Predictions of a model fitted to DFT for real and hypothetical materials:

Q: What does ML-r2SCAN+rVV10 with HSE06 band edges give for Re(0001)/cubic CdS(110) (remark: this method failed a lab check)?
A: The E_c − E_F at the interface is -0.23 eV.

Q: What does ML-DFT (r2SCAN) give for cubic Ba6Ca8MgSc3Au2 in I23?
A: The predicted bandgap energy is 0.00 eV.

Q: What does ML-r2SCAN+rVV10 give for monoclinic radium strontium calcium telluride (RaSrCa2Te4) in P2/m (remark: without LO-TO splitting)?
A: The ω_max(Γ) is 184 cm^-1.

Q: What does ML-r2SCAN+rVV10 give for amorphous Si72Al28 oxynitride with 7% N (remark: a learned potential made the glass)?
A: The energy of formation from the elements is -2.84 eV/atom.

Q: What does ML-DFT (r2SCAN) give for orthorhombic Y6V18Ga27Cu2 intermetallic in Cmmm (remark: without LO-TO splitting)?
A: The ω_max(Γ) is 310 cm^-1.

Task: estimate the ML-r2SCAN+rVV10 result for amorphous Ge73Mg27 oxide (remark: a learned potential made the glass).
Answer: energy of formation from the elements -2.00 eV/atom

Q: What does ML-r2SCAN+U give for a (11-1)-oriented surface of monoclinic radium tungsten oxide (RaW2O6) in C2/m (from the bulk band edges)?
A: The IP is 5.00 eV.

Q: What does ML-r2SCAN+rVV10 give for monoclinic SrCaLa2As2S2 in Pm (remark: without LO-TO splitting)?
A: The ω_max(Γ) is 250 cm^-1.